Rough figures, taken from calculations and perturbed at random.

For aluminum antimonide (110) on RbHoS<sub>2</sub>(10-14) (remark: 4f levels left out), approximate r2SCAN+rVV10 with HSE06 band edges gives the ΔE<sub>v</sub> (AlSb relative to RbHoS<sub>2</sub>) as 1.45 eV.
Turning to InGa<sub>3</sub>N<sub>4</sub>(010) [wurtzite (11-20)] on magnesium sulfide (100), the approximate r2SCAN+rVV10 with HSE06 band edges ΔE<sub>v</sub> (InGa<sub>3</sub>N<sub>4</sub> relative to MgS) amounts to -0.52 eV.
[approximate r2SCAN+rVV10 with HSE06 band edges] The ΔE<sub>v</sub> (Ag<sub>2</sub>GeO<sub>3</sub> relative to TiO<sub>2</sub>) for silver metagermanate (010) on titanium dioxide (101) (P4<sub>2</sub>/mnm) is 0.18 eV.
Applied to trigonal silicon nitride (10-10) on GST124(0001), approximate r2SCAN+rVV10 with HSE06 band edges gives the ΔE<sub>v</sub> (Si<sub>3</sub>N<sub>4</sub> relative to GeSb<sub>2</sub>Te<sub>4</sub>) as -2.27 eV.
When F-43m ScNiSb(110) on I-42d ZnSnAs2(110) is treated with approximate r2SCAN+rVV10 with HSE06 band edges, the ΔE<sub>v</sub> (ScNiSb relative to ZnSnAs<sub>2</sub>) is 0.8 eV.
The entry for cubic gallium nitride (110) on cubic carbon(110) records the approximate r2SCAN+rVV10 with HSE06 band edges ΔE<sub>v</sub> (GaN relative to C) as -1.2 eV.
In the approximate r2SCAN+rVV10 with HSE06 band edges description of lead zirconate (100) on silica(100) (P4<sub>1</sub>2<sub>1</sub>2), the ΔE<sub>v</sub> (PbZrO<sub>3</sub> relative to SiO<sub>2</sub>) is about 3.7 eV.
For SrZn<sub>2</sub>As<sub>2</sub>(0001) on c-BN(110), the ΔE<sub>v</sub> (SrZn<sub>2</sub>As<sub>2</sub> relative to BN) at the approximate r2SCAN+rVV10 with HSE06 band edges level of theory is 3.22 eV.
Applied to germanium(100) on ruthenium ditelluride (100), approximate r2SCAN+rVV10 with HSE06 band edges gives the ΔE<sub>v</sub> (Ge relative to RuTe<sub>2</sub>) as 1.2 eV.
With approximate r2SCAN+rVV10 with HSE06 band edges, the ΔE<sub>v</sub> (Cu<sub>2</sub>CdSnTe<sub>4</sub> relative to LaP) for Cu<sub>2</sub>CdSnTe<sub>4</sub>(001) on lanthanum phosphide (100) is -0.08 eV.
